Machine-learning estimates, not calculations

- Be(0001) (P6$_{3}$/mmc)/Mo$_{5}$Ge$_{3}$(110) (I4/mcm) stack: estimated r2SCAN+rVV10 ideal work of separation (W$_{sep}$) 3.8 J m-2